Ba$_{4}$Ti$_{2}$O$_{9}$ in P$\bar{1}$, no. 2 by ML-HSE06 hybrid DFT -> estimated direct gap E$_{g}$^dir 4.85 eV
NaPO3 in P-1, Cl on O's site by ML-r²SCAN with HSE06 band edges (remark: further charges may be stable) -> acceptor level (0/-1) below E$_{c}$ 2.67 eV
Hg$_{2}$ZnTe$_{2}$I$_{2}$ in C2, no. 5 by ML-r2SCAN meta-GGA -> cohesive energy of the solid 1.73 eV per atom
BeBiLiSe$_{3}$ in P2$_{1}$/m, no. 11 by ML-r²SCAN with spin–orbit coupling -> E$_{g}$ (r2SCAN+SOC) 1.11 eV